| Compound | Method | Remark | Result |
|---|---|---|---|
| a-Al$_{0.7}$Sc$_{0.3}$O$_{1.5}$/GaAs interface | ML-r²SCAN with hybrid band edges | a learned potential made the glass; this method failed a lab check | conduction band offset E$_{c}$(Al$_{0.7}$Sc$_{0.3}$O$_{1.5}$) − E$_{c}$(GaAs) 2.3 eV |
| a-PrGaO$_{3}$/GaN interface | ML-r²SCAN with hybrid band edges | a learned potential made the glass; this method failed a lab check; 4f levels left out | conduction band offset E$_{c}$(PrGaO$_{3}$) − E$_{c}$(GaN) 1.1 eV |
| a-B$_{0.7}$Si$_{0.3}$ON$_{0.43}$/GaN interface | ML-r²SCAN with hybrid band edges | a learned potential made the glass; this method failed a lab check | conduction band offset E$_{c}$(B$_{0.7}$Si$_{0.3}$O$_{1}$N$_{0.43}$) − E$_{c}$(GaN) 4.1 eV |
| a-Ho$_{0.7}$Ti$_{0.3}$O$_{1.2}$N$_{0.3}$/4H-SiC interface | ML-r²SCAN with hybrid band edges | a learned potential made the glass; this method failed a lab check; 4f levels left out | conduction band offset E$_{c}$(Ho$_{0.7}$Ti$_{0.3}$O$_{1.2}$N$_{0.3}$) − E$_{c}$(4H-SiC) -0.2 eV |